Surrogate-model predictions for materials that may not exist (not first-principles results):

1. Cr31ScN31S in P-1, No. 2: ML-HSEsol density 6.3 g/cm³
2. IrW2Cr3 in P4/mmm: ML-r²SCAN cohesive energy with spin-orbit coupling 5.3 eV/atom